Machine-learning estimates, not calculations

ML-estimated r2SCAN meta-GGA run on 4H-silicon carbide, migration of the tungsten interstitial, doubly positive finished: migration barrier = 2.61 eV
estimated HSE06 hybrid DFT run on beta-gallium(III) oxide in C2/m, no. 12, hafnium substituting for gallium next to an interstitial lithium atom finished: pairing energy (neutral defects, > 0 is attractive) = -0.39 eV
ML-predicted r2SCAN meta-GGA run on θ-aluminum oxide, migration of the tungsten interstitial, singly positive finished: migration barrier = 1.04 eV
ML-HSE06 hybrid DFT run on baddeleyite-type hafnia, zirconium substituting for hafnium next to a hafnium self-interstitial finished: pairing energy (Zr_Hf⁰ + Hfᵢ⁴⁺ → (Zr_Hf–Hfᵢ)⁴⁺, > 0 is attractive) = 0.22 eV
ML-estimated HSE06 hybrid DFT run on α-quartz SiO2 in P3221, P on Si's site next to interstitial Cr finished: pairing energy (P_Si⁺ + Crᵢ⁺ → (P_Si–Crᵢ)²⁺, > 0 is attractive) = -1.1 eV
ML-HSE06 hybrid DFT run on HZO in Pc, no. 7, lanthanum substituting for zirconium next to an interstitial chromium atom, ordered mixed crystal (remark: shallow levels aren't counted) finished: (+/0) defect level below the bottom of the conduction band = 2.52 eV
surrogate HSE06 hybrid DFT run on m-zirconium dioxide, tantalum substituting for zirconium next to zinc substituting for zirconium finished: pairing energy (Ta_Zr⁺ + Zn_Zr²⁻ → (Ta_Zr–Zn_Zr)⁻, > 0 is attractive) = 0.58 eV
estimated HSE06 hybrid DFT run on wurtzite GaN in P63mc, Cd on Ga's site next to La on Ga's site finished: pairing energy (E_F at the VBM, > 0 is attractive) = 0.24 eV
ML-predicted HSE06 hybrid DFT run on IGZO in P2/m, no. 10, lithium substituting for zinc next to sodium substituting for gallium, ordered mixed crystal (remark: shallow levels aren't counted) finished: (+/0) defect level below the bottom of the conduction band = 2.5 eV
ML-predicted HSE06 hybrid DFT run on c-silicon, substitutional selenium next to an interstitial iron atom finished: pairing energy (E_F at midgap, > 0 is attractive) = 0.26 eV